Learned estimates of DFT results for materials that may not exist:

Compound  Space group  Case  Functional  Surface energy per unit area [J m⁻²]
K4Si8AgIr4Pt3  Imma  (101) surface  ML-r²SCAN  0.81